- rhombohedral NaNO3 (sodium nitrate) in R-3c, #167, (10-11) slab, from the bulk band edges: ML-DFT (r2SCAN) ionisation energy 6.72 eV
- cubic BaSrZr2O6(110) slab in I213, #199, from the bulk band edges: ML-hybrid DFT (HSE06) ionisation energy 6.21 eV
- BaCa4MgTe3S3 in P-1, (01-1) surface, from the bulk band edges: ML-hybrid DFT (HSE06) ionisation energy 4.77 eV
- monoclinic Ca3Si2P4(001) slab in C2/c, #15, from the bulk band edges: ML-hybrid DFT (HSE06) ionisation energy 4.75 eV
- rhombohedral GeSe2 (germanium diselenide) in R-3m, #166, (10-17) slab, from the bulk band edges: ML-r2SCAN+rVV10 ionisation energy 5.92 eV
- trigonal FrCrMo2O8(01-13) slab in P-3m1, #164, from the bulk band edges: ML-hybrid DFT (HSE06) ionisation energy 8.15 eV
- orthorhombic SrBiO2I(101) slab in Cmcm, #63, from the bulk band edges: ML-DFT (r2SCAN) ionisation energy 5.40 eV
- InCrO4F in C2/m, (100) surface, from the bulk band edges: ML-DFT (r2SCAN) ionisation energy 9.10 eV
- Mn5FeO12 in C2/m, (31-2) surface, from the bulk band edges: ML-r2SCAN+U ionisation energy 7.51 eV
- Cs4K12V8S7O21 in P212121, (010) surface, from the bulk band edges: ML-DFT (r2SCAN) ionisation energy 4.30 eV
- triclinic TlUH2Cl8(011) slab in P-1, #2, from the bulk band edges: ML-r2SCAN+rVV10 ionisation energy 7.37 eV
- triclinic ZnAl3SnP5(03-1) slab in P1, #1, from the bulk band edges: ML-hybrid DFT (HSE06) ionisation energy 5.93 eV
- triclinic Ba3Bi2O6(011) slab in P-1, #2, from the bulk band edges: ML-DFT (r2SCAN) ionisation energy 4.14 eV
- trigonal RaSb2O6(10-10) slab in P-31m, #162, from the bulk band edges: ML-DFT (r2SCAN) ionisation energy 7.06 eV
- orthorhombic Ba2Ge(101) slab in Pnma, #62, from the bulk band edges: ML-hybrid DFT (HSE06) ionisation energy 2.33 eV
- tetragonal Ba3Hg2Se5(1110) slab in I-4m2, #119, from the bulk band edges: ML-r2SCAN+rVV10 ionisation energy 4.69 eV